ML-r2SCAN with HSE06 band edges predicts that a Mg5Ga2/AlN(000-1) stack (remark: this method failed a lab check) has an electron barrier of 1.84 eV. ML-r2SCAN with HSE06 band edges gives Fe3Si on c-BN(001) (remark: this method failed a lab check) an electron barrier of 3.25 eV. ML-r2SCAN with HSE06 band edges gives NbRh on ZnSe(001) (remark: this method failed a lab check) an electron barrier of 1.21 eV. ML-r2SCAN with HSE06 band edges predicts that Zr2Si on F-terminated diamond(001) (remark: this method failed a lab check) has an electron barrier of 0.44 eV. ML-r2SCAN with HSE06 band edges predicts that a HfNi2Si2/Si(110) stack, with segregated Al (remark: this method failed a lab check) has an electron barrier of 0.52 eV. ML-r2SCAN with HSE06 band edges predicts that a LaPd5/GaN(0001) stack (remark: this method failed a lab check) has an electron barrier of 0.97 eV. ML-r2SCAN with HSE06 band edges predicts that Tm on c-BN(110) (remark: this method failed a lab check; 4f levels left out) has an electron barrier of 3.16 eV. ML-r2SCAN with HSE06 band edges gives ErSb on Si(111) (remark: this method failed a lab check; 4f levels left out) an electron barrier of 0.40 eV. ML-r2SCAN with HSE06 band edges predicts that a Zr2Pd/AlN(000-1) stack (remark: this method failed a lab check) has an electron barrier of 1.34 eV. ML-r2SCAN with HSE06 band edges predicts that an Os/GaN(0001) stack (remark: this method failed a lab check) has an electron barrier of 1.89 eV. ML-r2SCAN with HSE06 band edges gives a Hf2Ga3/AlAs(001) stack (remark: this method failed a lab check) an electron barrier of 0.79 eV. ML-r2SCAN with HSE06 band edges gives a VPt/α-Ga2O3(11-20) stack (remark: this method failed a lab check) an electron barrier of 0.68 eV. ML-r2SCAN with HSE06 band edges predicts that a V2AlC/AlN(10-10) stack (remark: this method failed a lab check) has an electron barrier of 2.61 eV. ML-r2SCAN with HSE06 band edges predicts that a Sc5Si3/InP(001) stack (remark: this method failed a lab check) has an electron barrier of 0.22 eV. ML-r2SCAN with HSE06 band edges gives Mg3La on 4H-SiC(0001) (remark: this method failed a lab check) an electron barrier of 1.09 eV. ML-r2SCAN with HSE06 band edges predicts that a ZrAs/3C-SiC(001) stack (remark: this method failed a lab check) has an electron barrier of 0.43 eV. ML-r2SCAN with HSE06 band edges gives ZrOs on 4H-SiC(0001) (remark: this method failed a lab check) an electron barrier of 1.34 eV. ML-r2SCAN with HSE06 band edges gives a TiIr/In2AsP(110) stack (remark: this method failed a lab check) an electron barrier of -0.16 eV. ML-r2SCAN with HSE06 band edges predicts that a TiPt8/c-BN(001) stack (remark: this method failed a lab check) has an electron barrier of 3.53 eV. ML-r2SCAN with HSE06 band edges predicts that a HfGa3/BeTe(001) stack (remark: this method failed a lab check) has an electron barrier of 1.68 eV. ML-r2SCAN with HSE06 band edges gives a Cr3Si/3C-SiC(001) stack (remark: this method failed a lab check) an electron barrier of 0.39 eV. ML-r2SCAN with HSE06 band edges predicts that a TiRu/AlGaAs2(110) stack (remark: this method failed a lab check) has an electron barrier of 0.75 eV. ML-r2SCAN with HSE06 band edges gives YC2 on Si(111), with segregated Ti (remark: this method failed a lab check) an electron barrier of 0.35 eV. ML-r2SCAN with HSE06 band edges gives a ScNi2/6H-SiC(000-1) stack (remark: this method failed a lab check) an electron barrier of 0.98 eV.